A fitted model's guesses for known or invented materials (not calculations)

When Si substituting for Ga (Si_Ga) in BaInGaF6 in P3m1, #156 is calculated with ML-HSE06 (remark: further charges may be stable), the trap level E_t − E_v (0/-) is 4.10 eV.

When S vacancy in LuS2 in P21/c is calculated with ML-HSE06 (remark: further charges may be stable), the trap level E_t − E_v (0/-) is 1.19 eV.

When Sn on Sb's site in BaBe2Sb2 in P-3m1 is calculated with ML-r2SCAN+rVV10 with HSE06 band edges (remark: further charges may be stable), the trap level E_t − E_v (0/-) is 0.05 eV.

When N substituting for Te (N_Te) in MgTe2 in Pa-3, #205 is calculated with ML-HSE06 (remark: further charges may be stable), the trap level E_t − E_v (0/-) is 0.06 eV.

We ran ML-HSE06 on a Zr monovacancy (V_Zr) in Zr3TiPb4O12 in P4mm, #99 (remark: further charges may be stable) and found that its trap level E_t − E_v (0/-) is 0.65 eV.

When Si substituting for B (Si_B) in CuBSeS in Cc, #9 is calculated with ML-r2SCAN with HSE06 band edges (remark: further charges may be stable), the trap level E_t − E_v (0/-) is 1.85 eV.

When Fe substituting for Hf (Fe_Hf) in HfO2 in Pbca, #61 is calculated with ML-HSE06 (remark: further charges may be stable), the trap level E_t − E_v (0/-) is 0.80 eV.

We ran ML-DD-RSH-CAM on Ir substituting for Si (Ir_Si) in Ge3SiO8 in P3221, #154 (remark: further charges may be stable) and found that its trap level E_t − E_v (0/-) is 6.37 eV.

When O substituting for F (O_F) in BaAuSF in Cmme, #67 is calculated with ML-HSE06 (remark: further charges may be stable), the trap level E_t − E_v (0/-) is 0.01 eV.

When C on N's site in BaSi7N10 in Pc is calculated with ML-HSE06 (remark: further charges may be stable), the trap level E_t − E_v (0/-) is 1.82 eV.

When N on the I site (N_I) in Hf2IBrN2 in P1, #1 is calculated with ML-HSE06 (remark: further charges may be stable), the trap level E_t − E_v (0/-) is 0.91 eV.

We ran ML-HSE06 on an In monovacancy (V_In) in InCeTe3 in Cc, #9 (remark: further charges may be stable) and found that its trap level E_t − E_v (0/-) is 0.48 eV.

When S on Sn's site in Sc2SnS5 in C2/m is calculated with ML-r2SCAN+rVV10 with HSE06 band edges (remark: further charges may be stable), the trap level E_t − E_v (0/-) is 1.34 eV.

We ran ML-r2SCAN with HSE06 band edges on vanadium substituting for Sr in Sr(NO3)2 in Pa-3, #205 (remark: further charges may be stable) and found that its trap level E_t − E_v (0/-) is 5.28 eV.

When As substituting for Ni (As_Ni) in Cs2Ni3Se4 in P63/mmc, #194 is calculated with ML-r2SCAN+rVV10 with HSE06 band edges (remark: further charges may be stable), the trap level E_t − E_v (0/-) is 1.44 eV.

We ran ML-HSE06 on P on S's site in WS2 in R3m (remark: further charges may be stable) and found that its trap level E_t − E_v (0/-) is 0.05 eV.